| crystal | space group | case | method | conduction-band effective mass [m_0] |
|---|---|---|---|---|
| KCoMn2O6 | P-1 | - | ML-r2SCAN | 3.6 |
| Rb3PaF8 | I4/mmm | - | ML-r2SCAN | 46 |
| Y7O6Cl9 | C2 | - | ML-r2SCAN | 2.25 |
| C7H7ClN2O3 | C2/c | - | ML-r2SCAN+rVV10 | 6.1 |
| ordered Ba0.5Ca0.5CO3 | R-3 | - | ML-r2SCAN | 1.19 |
| Li8TiC3O12 | P4/mmm | - | ML-r2SCAN+U | 5.2 |
| Ba4Ce3NpN8 | R-3m | - | ML-r2SCAN | 3.3 |
| C5H4N2O7U | P21/c | - | ML-r2SCAN+rVV10 | 26.4 |
| FrMg3Tl2InRu2Cl18 | P312 | - | ML-r2SCAN+rVV10 | 13.0 |
| IrSCl | P3m1 | - | ML-r2SCAN+rVV10 | 1.19 |
| In4Ge3O12 | Fdd2 | carriers: electrons | ML-HSE06 with spin-orbit coupling where it matters, over all directions | 0.252 |
| Er2(SO4)3 | Pbcn | - | ML-r2SCAN | 1.18 |
| ordered Ba0.5Sr1.5Si | Pmc21 | - | ML-r2SCAN | 0.249 |
| Cs3Ag2OsO6 | C2/m | - | ML-r2SCAN | 2.54 |
| Sr3Ca3Ga2S9 | C2/m | - | ML-r2SCAN+rVV10 | 0.53 |
| NiCuAl2Te4 | I-4 | - | ML-r2SCAN+rVV10 | 2.06 |
| NaGe3P3 | Pmc21 | - | ML-r2SCAN+rVV10 | 0.42 |
| CaSn3GeSe6 | P1 | - | ML-r2SCAN+rVV10 | 0.47 |
| BaSrYPO6 | C2/m | - | ML-r2SCAN | 0.76 |
| I2Cl | C2 | - | ML-r2SCAN+rVV10 | 1.44 |
| Na3In(NbO4)2 | C2/m | - | ML-r2SCAN | 2.41 |
| SrIn2(P2O7)2 | C2/c | - | ML-r2SCAN | 0.53 |
| RbAgThSe3 | Cmcm | - | ML-r2SCAN+rVV10 | 1.18 |
| Sr4Si(CN2)N3 | P21/c | - | ML-r2SCAN | 1.44 |
| Tl3AgF6 | C2/m | - | ML-r2SCAN | 1.18 |
| CsSb(AsO4)2 | P-3 | - | ML-r2SCAN | 0.67 |
| Ba2BiAlO5 | Imma | - | ML-r2SCAN | 0.73 |
| α-Na2Si2O5 | - | - | ML-r2SCAN | 0.49 |
| Ba2La2O5 | Pbam | - | ML-r2SCAN | 0.84 |
| CaMgZn2O4 | I-42m | - | ML-r2SCAN | 0.33 |
| KMn(SO4)2 | P-1 | - | ML-r2SCAN | 12.4 |
| Y2ThO4ClF | P-3m1 | - | ML-r2SCAN+rVV10 | 1.45 |